# Machine-learning estimates for materials that may not exist (not first-principles results)

1. Mg5NiSe6 (space group C2/m): ML-DFT-HSE06 estimated electronic band gap 2.39 eV